Approximate values from a learned model for materials that may not exist (not first-principles results):

Calculations on amorphous Cu-Mo alloy (23 at.% Mo, balance Cu) with ML-r²SCAN (remark: a learned potential made the glass; the modulus is about 15% above a fully relaxed glass's) yield a Young's modulus (Y) of 106 GPa. With ML-r²SCAN, we obtain for Ag$_5$LaSn$_2$Se$_6$ [C2/m] a bulk elastic modulus of 44.9 GPa. With ML-HSE, we obtain for CuZn$_3$TlK$_3$F$_{12}$ [P1] an optical dielectric constant of 2.40. With ML-r²SCAN, we obtain for Ga$_2$Rh$_3$Cr [P$\bar{3}$m1] an unscreened plasma frequency of 2.11 eV. With ML-r2SCAN+rVV10, we obtain for a-Se-Te-As (33 at.% Te and 28 at.% As, balance Se) (remark: a learned potential made the glass) a Young's modulus (Y) of 16.4 GPa. With ML-HSE, we obtain for Te on Sn's site in Ca2MgSn3Te6 [C2/m] (remark: further charges may be stable) a (1+/0) donor level above the valence band of 0.03 eV. With ML-r²SCAN, we obtain for ZnIn2S4 [I-4] a high-frequency dielectric constant ε$_∞$ (r2SCAN) of 5.55. Calculations on PtIrBiCdTl [C222] with ML-r2SCAN+rVV10 yield a predicted band-gap energy of 0.00 eV.